Bi7Sb3 in R3m by ML-r²SCAN+rVV10 → plasma frequency 1.59 eV
Pr3Ge3Sb4 in I-43d by ML-r²SCAN → plasma frequency 2.51 eV
Ir2In5 in C2/c by ML-r²SCAN → plasma frequency 3.19 eV
Nb2ZnGaPdRh in P-31c by ML-r²SCAN → plasma frequency 3.13 eV
SrLa2MgO in P4/mmm by ML-r²SCAN+rVV10 → plasma frequency 3.26 eV
Po2Cu5Ga in Pbam by ML-r²SCAN → plasma energy in r2SCAN 3.67 eV
Sr8Ca8Zn7Co7Cu2O48 in Cm by ML-r²SCAN+U → plasma frequency 1.07 eV
Ca3Zn3Cu9Ni2Sn6 in I4mm by ML-r²SCAN → plasma frequency 4.60 eV